Surrogate-model predictions

Within surrogate HSE06, the O-F pair (Oᵢ–F_O) in low quartz (silica) is found to have a binding energy (positive if they attract) (Fermi level at mid-gap) of 4.59 eV.
The vacancy-In pair (Vac_Hf–In_Hf) in monoclinic hafnium oxide [#14] was studied in ML-HSE06, where its binding energy (positive if they attract) (In_Hf(-1) + v_Hf(0) → In_Hf–v_Hf(-1)) equals 0.23 eV.
B on Si's site next to Co on Si's site in 3C-SiC [F-43m] was studied in ML-predicted HSE06, where its binding energy (positive if they attract) (B_Si(-1) + Co_Si(+1) → B_Si–Co_Si(0)) equals 0.63 eV.
The F-Co pair (Fᵢ–Coᵢ) in wurtzite gallium nitride [#186] was studied in surrogate HSE06, where its binding energy (positive if they attract) (between neutral defects) equals 3.43 eV.
Within estimated HSE06, the Be-Zr pair (Beᵢ–Zr_B) in boron nitride [#216] (remark: shallow levels aren't counted) is found to have a transition level above valence band (+1/0) of 4.8 eV.
The vacancy-F pair (Vac_Si–F_Si) in silicon-I was studied in estimated HSE06, where its binding energy (positive if they attract) (F_Si(0) + v_Si(-1) → F_Si–v_Si(-1)) equals 3.1 eV.
Within ML-estimated HSE06, the vacancy-Lu pair (Vac_Hf–Lu_Hf) in HZO [#7] (an ordered alloy) (remark: shallow levels aren't counted) is found to have a transition level above valence band (-2/-3) of 1.95 eV.
Vanadium in an interstitial position neighboring a Se substitutional on O in theta-alumina was studied in estimated HSE06, where its binding energy (positive if they attract) (Se_O(0) + vanadium_i(+2) → Se_O–vanadium_i(+2)) equals 0.22 eV.